Approximate values from a learned model for known or invented materials

According to ML-r2SCAN meta-GGA, Mg₂AuCd (Fm3̄m, #225) has an optical reflectivity R at 633 nm of 84.8 %.
According to ML-r2SCAN meta-GGA, Ca3MoNb3N8 (R-3m) has an elastic constant C44 of 116.4 GPa.
According to ML-r2SCAN meta-GGA, KLi₆SbO₆ (R3̄m, #166) has an ab-plane hole mass of 1.72 m0.
At the ML-r2SCAN meta-GGA level, V₁₁Ru (Immm, #71) shows an optical absorption per unit volume of a small spherical particle in water between 400 and 700 nm of 10.2 μm²/μm³.